Machine-learning estimates, not calculations

We ran ML-HSE06 on As on Si's site next to interstitial K in α-quartz SiO2 [P3221] and found that its defect-pair binding energy for As_Si(0) + K_i(+1) → As_Si–K_i(+1) is 0.41 eV.

When the B_Hf-Cr_i pair in HfO2 [Pca21] is calculated with surrogate HSE06, the stabilization energy of the pair in B_Hf(-1) + Cr_i(+2) → B_Hf–Cr_i(+1) is 2.16 eV.

We ran ML-predicted r2SCAN on the Re interstitial with charge +1 in SiC (3C) and found that its energy barrier for diffusion (excluding formation) is 2.27 eV.

When an extra, interstitial Cl atom paired with a Li atom at an interstitial site in molybdenite (MoS2) [P63/mmc] is calculated with ML-estimated HSE06 (remark: shallow levels aren't counted), the +2/+1 level relative to the VBM is 0.48 eV.

When a defect pair of zirconium substituting for lanthanum and vanadium at an interstitial site in A-lanthanum oxide is calculated with ML-estimated hybrid DFT (HSE06) (remark: shallow levels aren't counted), the transition level above valence band (+4/+3) is 2.76 eV.

We ran ML-HSE06 on substitutional barium on the zirconium sublattice paired with a Ti_Zr substitution in monoclinic ZrO2 [P21/c] (remark: shallow levels aren't counted) and found that its transition level above valence band (0/-2) is 1.75 eV.

We ran estimated HSE06 on the nearest-neighbour configuration of Sn substituting for In and one As atom in place of a host P atom in zinc-blende InP and found that its charge-neutral pair binding energy is 0.03 eV.

We ran ML-predicted HSE06 on As on Zn's site next to La on Ga's site in InGaZnO4 [P2/m] (an ordered alloy) and found that its complex binding energy, As_Zn(+2) + La_Ga(0) → As_Zn–La_Ga(+2) is 0.22 eV.